Output of a DFT surrogate for real and hypothetical materials (not first-principles results).

When amorphous SiBAlBaOx (Si:B:Al:Ba = 37:30:19:14) is calculated with ML-r²SCAN+rVV10 (remark: a learned potential made the glass), the dens. is 2.85 g/cm3.
When Ga3VCl6 (space group No. 14) is calculated with ML-r²SCAN+U+rVV10, the me* is 8.0 m₀.
We ran ML-r²SCAN+rVV10 on monolayer MoSe2 on Zn(0001) and found that its ideal work of separation (unrelaxed) is 0.46 J m-2.
We ran ML-r²SCAN+rVV10 on amorphous Bi–Ag–Ga–Se (30 at.% Bi, 15 at.% Ag, 11 at.% Ga and 44 at.% Se) (remark: a learned potential made the glass) and found that its dens. is 6.78 g/cm3.
When La2SnO2S3 (space group No. 62) is calculated with ML-DFT (r2SCAN), the valence-band hole effective mass is 1.31 m₀.
We ran ML-DD-RSH-CAM on Ge on Ga's site in MgGaON (space group Pca21) (remark: further charges may be stable) and found that its (1+/0) donor level above the valence band is 4.56 eV.
When Na2KAl3F12 (space group No. 14) is calculated with ML-DFT (r2SCAN), the me* is 0.58 m₀.
When AgCuZnPbS4 (space group No. 82) is calculated with ML-r²SCAN+rVV10, the shear modulus is 19.6 GPa.